TiNbPd4 in C2/m | ML-DFT-r2SCAN | volume-specific absorption cross-section σ_abs/V of a small sphere in H₂O (700–1350 nm) 4.9 μm²/μm³
Ni3Ga7In5Mg2Y4 in P-1 | ML-DFT-r2SCAN | volume-specific absorption cross-section σ_abs/V of a small sphere in H₂O (700–1350 nm) 4.3 μm²/μm³
SnCo2Sb4Te12 in P3 | ML-r2SCAN+rVV10 | volume-specific absorption cross-section σ_abs/V of a small sphere in H₂O (700–1350 nm) 3.3 μm²/μm³
VGa2Ti6O in Fm-3m | ML-DFT-r2SCAN | volume-specific absorption cross-section σ_abs/V of a small sphere in H₂O (700–1350 nm) 4.3 μm²/μm³
Fe4Cu2InSi in P-4m2 | ML-DFT-r2SCAN | volume-specific absorption cross-section σ_abs/V of a small sphere in H₂O (700–1350 nm) 6.0 μm²/μm³
LaCaSb in I4/mmm | ML-r2SCAN+rVV10 | volume-specific absorption cross-section σ_abs/V of a small sphere in H₂O (700–1350 nm) 8.5 μm²/μm³
ZnSn14Si in Amm2 | ML-DFT-r2SCAN | volume-specific absorption cross-section σ_abs/V of a small sphere in H₂O (700–1350 nm) 2.7 μm²/μm³
ZnCu2La5 in I4/mcm | ML-DFT-r2SCAN | volume-specific absorption cross-section σ_abs/V of a small sphere in H₂O (700–1350 nm) 3.8 μm²/μm³
Mn2Pd9Sn in P4/mmm | ML-DFT-r2SCAN | volume-specific absorption cross-section σ_abs/V of a small sphere in H₂O (700–1350 nm) 4.9 μm²/μm³
Cu2Pd2C3 in P21/c | ML-DFT-r2SCAN | volume-specific absorption cross-section σ_abs/V of a small sphere in H₂O (700–1350 nm) 6.3 μm²/μm³
Ag3Ni2Y in P6/mmm | ML-DFT-r2SCAN | volume-specific absorption cross-section σ_abs/V of a small sphere in H₂O (700–1350 nm) 5.2 μm²/μm³
Al3Zr2 in Fdd2 | ML-DFT-r2SCAN | volume-specific absorption cross-section σ_abs/V of a small sphere in H₂O (700–1350 nm) 5.0 μm²/μm³
AgP in Pnma | ML-DFT-r2SCAN | volume-specific absorption cross-section σ_abs/V of a small sphere in H₂O (700–1350 nm) 5.4 μm²/μm³
Ag3AsO4 in I-42m | ML-r2SCAN+rVV10 | volume-specific absorption cross-section σ_abs/V of a small sphere in H₂O (700–1350 nm) 2.9 μm²/μm³
SeGa2 in I41/amd | ML-DFT-r2SCAN | volume-specific absorption cross-section σ_abs/V of a small sphere in H₂O (700–1350 nm) 4.1 μm²/μm³
Ga4PdIr3Y2 in P-4m2 | ML-DFT-r2SCAN | volume-specific absorption cross-section σ_abs/V of a small sphere in H₂O (700–1350 nm) 5.4 μm²/μm³